1. amorphous In69Al16S10Nb5 oxide: ML-r2SCAN (remark: a learned potential made the glass) static dielectric constant 14
2. amorphous ZnO–SnO2–Ta2O5–In2O3 (69.7 mol% ZnO, 16 mol% SnO2, 7.4 mol% Ta2O5, 6.9 mol% In2O3): ML-r2SCAN (remark: a learned potential made the glass) static dielectric constant 16
3. amorphous Nb45Sb21Te34 (at.%): ML-r2SCAN (remark: a learned potential made the glass) static dielectric constant 21
4. amorphous B86Zn10Zr4 oxide: ML-r2SCAN (remark: a learned potential made the glass) static dielectric constant 4.7
5. amorphous Ta83Hf10Ti7 oxide: ML-r2SCAN (remark: a learned potential made the glass) static dielectric constant 19
6. amorphous Zn56Sn20In17Y7 oxide: ML-r2SCAN (remark: a learned potential made the glass) static dielectric constant 15
7. amorphous Ta96La4 oxide: ML-r2SCAN (remark: a learned potential made the glass) static dielectric constant 19
8. amorphous Fe74Ba26 oxide: ML-r2SCAN (remark: a learned potential made the glass) static dielectric constant 13